Machine-learning estimates for possibly hypothetical materials.

[ML-r2SCAN] LaIr12Sn3 (space group P4/mmm): single-crystal elastic constant C13 = 184 GPa
[ML-r²SCAN+U] MnCu2F8 (space group C2/c): single-crystal elastic constant C13 = 38 GPa
[ML-r²SCAN+U+rVV10] Fe5(WO3)6Cl2 (space group P1): single-crystal elastic constant C13 = 51 GPa
[ML-r²SCAN+U] FrTiVF6 (space group Imma): single-crystal elastic constant C13 = 38 GPa